## intermetallic Mg4Fe2Sn (space group R-3m)
ML-DFT (r2SCAN) results
plasma frequency: 3.59 eV

## Hf3Au on amorphous HfO2, with 7 O/nm² at the interface
ML-DFT (r2SCAN) results
remark: a learned potential made the glass; this method failed a lab check
effective work function: 3.54 eV

## non-crystalline Ta0.1Si0.84C0.06
ML-DFT (r2SCAN) results
remark: a learned potential made the glass; the modulus is about 15% above a fully relaxed glass's
tensile modulus: 111 GPa

## Zn2AlO2N (space group Cmc21), Cr on Al's site
an ML model of the study of a defect (r2SCAN, against HSE06's band edges) results
remark: further charges may be stable
energy of formation of the defect with the Fermi energy at the gap centre, in the growth limit that favours it: 0.59 eV

## AuSn5Se4O4 (space group P2_1/m)
ML-r2SCAN+rVV10 results
compression modulus: 37.5 GPa

## RuAl (space group P-6m2), (20-21) surface
ML-r2SCAN+rVV10 results
surface energy: 2.80 J/m^2

## intermetallic Li2FePt3 (space group P-62m), (11-22) facet
ML-DFT (r2SCAN) results
WF: 4.05 eV

## Co (0001)/RuO2 (110) interface
ML-r2SCAN+rVV10 results
remark: this method failed a lab check
ideal work of separation: 2.59 J/m^2